Estimates, from a fitted model

# ML-estimated atomic volume [Å³]; ML-estimated shear modulus [GPa]
KH6C2Se2NO4, 12.5 7.6
La6Zr2MnS14, 23 32.8
V0.8Ta0.2, 14.7 45.0
C2/c KFeI3, 36 6.9
Sr1.4La0.6RhO4, 13.9 48.9
BSeBr, 26 6.9
LaCPt2, 17.4 45.6
KTlI2, 41 6.8